F4Li2Sn (space group P4122, tetragonal) by ML-r²SCAN+U, with HSE06's ε∞ -> static dielectric constant 12.9
SmMoH3C3O9 (space group P-1, triclinic) by ML-r²SCAN+U and HSE06 -> static dielectric constant 6.9